According to ML-r2SCAN+rVV10, Cc Cu2GeS3 (010) on a P63/mmc WSe2 (0001) substrate (remark: this method failed a lab check) has a work per unit area to separate the interface into two free surfaces of 0.26 J/m^2.
According to ML-r2SCAN+rVV10, P-3m1 ZrTe2 (0001) on a P-3m1 CaMg2Bi2 (10-11) substrate (remark: this method failed a lab check) has a work per unit area to separate the interface into two free surfaces of 0.44 J/m^2.
According to ML-r2SCAN+rVV10, Im-3m Nb (110) on a F-43m BN (110) substrate (remark: this method failed a lab check) has a work per unit area to separate the interface into two free surfaces of 2.93 J/m^2.
According to ML-r2SCAN+rVV10, R-3m RbLaSe2 (11-20) on a P4/nmm LaCuOS (101) substrate (remark: this method failed a lab check) has a work per unit area to separate the interface into two free surfaces of 0.86 J/m^2.
At the ML-r2SCAN+rVV10 level, P-3m1 Ba5Nb4O15 (0001) on a Fm-3m SrTe (100) substrate (remark: this method failed a lab check) shows a work per unit area to separate the interface into two free surfaces of 0.46 J/m^2.
According to ML-r2SCAN+rVV10, C2/m Ga2O3(100) on F-43m ZnSe(100) (remark: this method failed a lab check) has a work per unit area to separate the interface into two free surfaces of 0.62 J/m^2.
According to ML-r2SCAN+rVV10, Fm-3m Ar(100) on R-3 MgTiO3(01-12) (remark: this method failed a lab check) has a work per unit area to separate the interface into two free surfaces of 0.18 J/m^2.
According to ML-r2SCAN+rVV10, P2/c NiWO4(120) on Fm-3m Cu(111) (remark: this method failed a lab check) has a work per unit area to separate the interface into two free surfaces of 1.21 J/m^2.